Properties predicted by machine learning for materials that may not exist (not calculations)

Calculations on Ga2Co3Dy3Si (P-62m, #189) with ML-DFT (r2SCAN) yield a density ρ of 8.72 g/cm^3.
With ML-DFT (r2SCAN), we obtain for Pr2ZnCu6Ge3O19 (P21/c) a density ρ of 5.79 g/cm^3.
With ML-DFT (r2SCAN), we obtain for Ir2MgF8 (P-1, #2) a density ρ of 6.73 g/cm^3.
Calculations on Pt6Zn3TiSc2 (P2/m, #10) with ML-DFT (r2SCAN) yield a density ρ of 13.4 g/cm^3.
Calculations on GaCdMgLiTe4 (I-4, #82) with ML-r2SCAN+rVV10 yield a density ρ of 4.75 g/cm^3.
Calculations on V2CsTe2 (Cmmm, #65) with ML-DFT (r2SCAN) yield a density ρ of 5.08 g/cm^3.
Calculations on Pb3BPd4O8 (Pmc21, #26) with ML-r2SCAN+U yield a density ρ of 8.91 g/cm^3.
With ML-DFT (r2SCAN), we obtain for V2Zr3GeS2 (P4/nmm, #129) a density ρ of 6.28 g/cm^3.